- TaGe4(10-11) slab (R-3m, #166): ML-r2SCAN+rVV10 surface energy σ 1.0 J/m²